Properties predicted by machine learning for real and hypothetical materials (not first-principles results).

Calculations on Ca₃ZrTiP₂O₁₂ (P3₁, #144) with ML-r2SCAN meta-GGA yield a hole mass of 10.9 m_e. With ML-r²SCAN+rVV10, we obtain for Ba2TeSe (Cm) a hole mass of 0.78 m_e.